Estimates for ideal, clean interfaces

Calculations on Bi(0001) on Ta3N5(011) (pseudobrookite structure) with ML-estimated r²SCAN+rVV10 (remark: this method failed its lab check) yield a work of separation W_sep of 0.64 J/m2. With ML-estimated r²SCAN+rVV10, we obtain for the tetragonal CoGa3(100)/zinc-blende ZnTe(100) interface (remark: this method failed a lab check: work of separation) a work of separation W_sep of 1.17 J/m2. With ML-estimated r²SCAN+rVV10, we obtain for Pm-3m ScAl3(100) on I41/amd Sn(110) a work of separation W_sep of 1.69 J/m2. Calculations on Pt3Sn(111) on VC(110) (rock salt structure) with ML-estimated r²SCAN+rVV10 (remark: this method has passed no lab check, and failed one on pairs that react) yield a work of separation W_sep of 3.69 J/m2. Calculations on P63/mcm Ta5N6(0001) on P63mc CdSe(0001)A with ML-estimated r²SCAN+rVV10 (remark: this method failed a lab check: work of separation) yield a work of separation W_sep of 2.09 J/m2. Calculations on the bcc K(110)/orthorhombic GdAlO3(001) interface with ML-estimated r²SCAN+rVV10 (remark: this method failed a lab check: work of separation) yield a work of separation W_sep of 0.62 J/m2. With ML-estimated r²SCAN+rVV10, we obtain for P42/mnm IrO2(101) on P6/mmm ZrB2(11-20) a work of separation W_sep of 4.14 J/m2. With ML-estimated r²SCAN+rVV10, we obtain for a film of Mo(110) on IrO2(101) (remark: this method has passed no lab check, and failed one on pairs that react) a work of separation W_sep of 4.95 J/m2. With ML-estimated r²SCAN+rVV10, we obtain for the trigonal HfTe2(0001)/cubic LaB6(111) interface a work of separation W_sep of 0.54 J/m2. With ML-estimated r²SCAN+rVV10, we obtain for Fddd Ag2SO4(001) on Pnnm OsP2(010) a work of separation W_sep of 1.58 J/m2. With ML-estimated r²SCAN+rVV10, we obtain for the hexagonal NiAs(10-10)/orthorhombic RuSb2(110) interface (remark: this method failed a lab check: work of separation) a work of separation W_sep of 1.42 J/m2. With ML-estimated r²SCAN+rVV10, we obtain for the rhombohedral MgAl2Se4(0001)/trigonal Tm2O2S(0001) interface a work of separation W_sep of 0.41 J/m2. Calculations on the orthorhombic Ru5Si3(110)/cubic ScAs(100) interface with ML-estimated r²SCAN+rVV10 yield a work of separation W_sep of 2.92 J/m2. With ML-estimated r²SCAN+rVV10, we obtain for the hexagonal CdS(0001)B/trigonal La2O2S(0001) interface a work of separation W_sep of 0.78 J/m2. With ML-estimated r²SCAN+rVV10, we obtain for the cubic BeS(111)B/hexagonal Ba4Ta2O9(0001) interface a work of separation W_sep of 1.39 J/m2. With ML-estimated r²SCAN+rVV10, we obtain for the orthorhombic CrB(111)/SiO2(100) (P41212) interface (remark: this method failed a lab check: work of separation) a work of separation W_sep of 2.13 J/m2.